Task: estimate the ML-DFT-r2SCAN result for Ag5Pd6Pt9 (space group C2/m).
Answer: formation enthalpy with spin-orbit coupling -0.04 eV/atom